Surrogate-model predictions

Task: estimate the ML-r²SCAN+rVV10 result for AlB2-type YSi2(11-20) grown on trigonal La2O3(0001) (remark: this method failed a lab check: work of separation).
Answer: work of separation per unit area 1.28 J/m2

Task: estimate the ML-r²SCAN+rVV10 result for I4/mcm RbN3(112) on P63/mmc MoSe2(0001).
Answer: work of separation per unit area 0.23 J/m2

Task: estimate the ML-r²SCAN+rVV10 result for cubic LaCd(100) grown on cubic SrN2O6(100) (remark: this method failed a lab check: work of separation).
Answer: work of separation per unit area 5.92 J/m2

Q: What does ML-r²SCAN+rVV10 give for tetragonal SrHCl(001) grown on tetragonal LaOF(001)?
A: The work of separation per unit area is 1.06 J/m2.